Rough figures, taken from calculations and perturbed at random

θ-aluminium oxide, Ru(i) migration, charge state +1, unpaired electrons: 1 by approximate HSE06 hybrid DFT → migration barrier (along [0 1 0]) 0.46 eV
HfO2 (space group P21/c), Ta migration by the vacancy mechanism, monoclinic, on Hf's site, paired with a vacancy of Hf, charge -3 by approximate r2SCAN meta-GGA → migration barrier (along [0 0 1]) 2.96 eV
AlN (aluminum nitride), Mn(i) migration, charge state +2, unpaired electrons: 5 by approximate HSE06 hybrid DFT → migration barrier (within the (0 0 1) plane) 0.94 eV
GaN (gallium(III) nitride), Zn–vacancy pair moving on the Ga sublattice, charge state -4 by approximate r2SCAN meta-GGA (remark: The guest and the vacancy have formal charges of one sign, so they may repel, and be kept together only by the definition) → migration barrier (within the (0 0 1) plane) 2.11 eV